Output of a DFT surrogate for possibly hypothetical materials:

Calculations on trigonal In₃Au₄Mg₂ in P3̄m1 with ML-r2SCAN yield a least unscreened plasma energy over polarisations of 6.58 eV.

Calculations on rhombohedral W₆CdS₈ in R3̄ with ML-r2SCAN yield a least unscreened plasma energy over polarisations of 1.51 eV.

Calculations on tetragonal ZrAlSc₂ in P4/mnc with ML-r2SCAN yield a least unscreened plasma energy over polarisations of 2.79 eV.

With ML-r2SCAN, we obtain for monoclinic ZnAu₆Sb in C2/m a least unscreened plasma energy over polarisations of 5.49 eV.

With ML-r2SCAN, we obtain for cubic ZnRhRuSb in F4̄3m a least unscreened plasma energy over polarisations of 3.79 eV.

With ML-r2SCAN, we obtain for tetragonal MgYLa₄ in P4/mmm a least unscreened plasma energy over polarisations of 2.13 eV.

With ML-r2SCAN, we obtain for BaCoGa4 in R32 a least unscreened plasma energy over polarisations of 2.13 eV.

With ML-r2SCAN, we obtain for trigonal Hf₄CPdS₂ in P3̄m1 a least unscreened plasma energy over polarisations of 2.13 eV.

Calculations on tetragonal Zn₅InLa₄ in P4/mmm with ML-r2SCAN yield a least unscreened plasma energy over polarisations of 2.81 eV.

Calculations on CuHg4F12 in I4/mmm with ML-r2SCAN yield a least unscreened plasma energy over polarisations of 0.88 eV.

Calculations on Bi3Sb6Te3Pd9Se in R3m with ML-r2SCAN+rVV10 yield a least unscreened plasma energy over polarisations of 3.13 eV.

With ML-r2SCAN, we obtain for tetragonal AlRuZrSc in P4mm a least unscreened plasma energy over polarisations of 2.28 eV.

Calculations on tetragonal Cu₃YGe₂ in I4/mmm with ML-r2SCAN yield a least unscreened plasma energy over polarisations of 4.86 eV.

Calculations on orthorhombic InZn₂Ba₂ in Cmmm with ML-r2SCAN yield a least unscreened plasma energy over polarisations of 3.18 eV.

With ML-r2SCAN, we obtain for SrMn2Ga in Pnma a least unscreened plasma energy over polarisations of 1.30 eV.

With ML-r2SCAN, we obtain for tetragonal Ca₈Sn₃As₄Pt₃Rh in P4/mmm a least unscreened plasma energy over polarisations of 0.99 eV.